| Crystal | Space group | Case | Method | IP [eV] |
|---|---|---|---|---|
| (10-10) Na2V(PO4)2 surface | P-3 | from the bulk band edges | ML-DFT-r2SCAN | 6.21 |
| (110) AgAu2V3O12 surface | C2/c | from the bulk band edges | ML-r2SCAN+U | 7.88 |
| (001) Ba2Ag2CoTe2Se2 surface | I4/mmm | from the bulk band edges | ML-DFT-r2SCAN | 5.31 |
| (001) AgCu7Ga8O16 surface | C2/m | from the bulk band edges | ML-DFT-HSE06 | 5.05 |
| (10-14) CsBiTe2 surface | R-3m | from the bulk band edges | ML-r2SCAN+rVV10 | 4.59 |
| (001) Sr3ZrSe5 surface | Pmma | from the bulk band edges | ML-DFT-HSE06 | 4.76 |
| LiTlZnS2 | I-4m2 | (103) surface, from the bulk band edges | ML-DFT-HSE06 | 5.44 |
| (001) V2Cu4MoRu2O16 surface | P4_2/mnm | from the bulk band edges | ML-r2SCAN+U | 5.99 |
| K4Zn2Se3O8F4 | Cc | (31-1) surface, from the bulk band edges | ML-DFT-HSE06 | 7.11 |
| (20-1) NaLiMnO3 surface | C2/m | from the bulk band edges | ML-DFT-HSE06 | 5.25 |
| (100) HfPO4 surface | I4_1md | from the bulk band edges | ML-r2SCAN+U | 6.56 |
| Cs4Sr3Pu2O10 | Cc | (010) surface, from the bulk band edges | ML-DFT-r2SCAN | 2.50 |